Estimates, from a fitted model

compound | ML-estimated Debye temperature θ_D [K]
Ba5SrO6 = 296
Ti0.89Nb0.11Pd2 = 311
Zr4Ni2O = 266
K2PbSe2 = 154
Cu2Cr3(AsO)2 = 297
LaVRuO = 289
PdBiS = 195
Y11Pd4Ag9 = 223
cubic LaCu3P4O12 (space group #204) = 379
KNaCr2P2O9 = 565
BaRhFeAs2 = 263
LaFeB = 275
Co0.2Ru0.8Si (space group P213) = 512
NdMo2Si2C = 417
AuGeSr = 218
Yb2CoSi2NiPt4 = 227
KAs5 = 173
Co2Ir2O7 = 436
TaBPt = 373
cubic CsAu2 (space group #227) = 120
LiSb = 217
Ga4HoZr2 = 333
Sr2ZnP2 = 314
VGePt2 = 194
KFeN = 309
SrMnF4 = 356
Mo2.43Ir1.57 = 397
PrNb2 = 172
LaNi2P1.62Ge0.38 = 405
Ti3Al0.6Ga0.4 = 467
ZrBTi3 (space group Pm-3m) = 425
InCuS1.9O0.1 = 272